ML estimates (not first-principles results):

ML-HSE06 run on amorphous Si84Mg10Sc6 oxynitride with 15% N (remark: a learned potential made the glass) finished: predicted electronic band gap taking tail states into account = 4.75 eV
ML-r2SCAN+rVV10 run on trigonal Bi2O (P-3m1), neutral O monovacancy, O-rich limit finished: E_form = 2.20 eV
ML-r2SCAN run on non-crystalline SiNaOxNy (Si:Na = 92:8, O:N = 75:25) (remark: a learned potential made the glass) finished: ε(0) = 5.29
ML-r2SCAN run on cubic Al3Zn10Cu4 (F-43m) finished: predicted VBM–CBM gap = 0.00 eV